Within ML-r²SCAN, the Ti3Tc/amorphous HfSiO4 interface (remark: a learned potential made the glass; this method failed a lab check) is found to have a WF_eff of 3.96 eV.

V4WSe10 [Cmcm] was studied in ML-r²SCAN+rVV10, where its shear modulus G equals 28.0 GPa.

Within ML-r²SCAN with HSE06 band edges, the La_Mg defect in huntite (CaMg3(CO3)4) (remark: further charges may be stable) is found to have a transition level ε(0/-1) measured from the VBM of 5.65 eV.

Within ML-r²SCAN, Ge2Pt2O3 [P-1, triclinic] is found to have a shear modulus G of 36.8 GPa.

Within ML-PBE0, Li2HfO3 [C2/c, monoclinic] is found to have an ε(0) of 29.2.

Within ML-r²SCAN, a (110) slab of Mg15ZnC8 [F-43m, cubic] is found to have an IP of 3.54 eV.

Within ML-r²SCAN+rVV10, B4H2Cl2As2S [P21/c, monoclinic] is found to have a CBM effective mass of 1.22 m_e.

Within ML-r²SCAN+rVV10, PdCu3Zn [C2/m] is found to have a shear modulus G of 48.8 GPa.

IrGa on β-Ga2O3(001) was studied in ML-r²SCAN, where its areal energy density of the interface equals 1.05 J/m².

CrRu3Ag2 [Ima2, orthorhombic] was studied in ML-r²SCAN, where its shear modulus G equals 67 GPa.

Dy2V3O8 [P63] was studied in ML-HSE (remark: 4f levels left out), where its estimated bandgap equals 1.97 eV.

GaAl2P3 [Cc, monoclinic] was studied in ML-HSE, where its optical dielectric constant equals 7.81.

TaO2(100) (P42/mnm)/Mo2B(101) (I4/mcm), fit 3 was studied in ML-r²SCAN+rVV10 (remark: this method failed a lab check), where its ideal work of separation (W_sep) equals 2.47 J/m².

MgIn4O7 [C2/c, monoclinic] was studied in ML-r²SCAN (remark: without LO-TO splitting), where its highest phonon wavenumber at q = 0 (without LO–TO splitting) equals 690 cm⁻¹.

Within ML-r²SCAN+rVV10, Ba4Ca2Sb3I3 [P3m1, trigonal] (temperature: 300) is found to have a direction-averaged phonon thermal conductivity of the isotopically pure crystal at room temperature from the Boltzmann transport equation with r2SCAN of 0.84 W/(m K).

Within ML-r²SCAN, Fe3CoRe2Ni6 [Pmc21, orthorhombic] is found to have a shear modulus G of 95 GPa.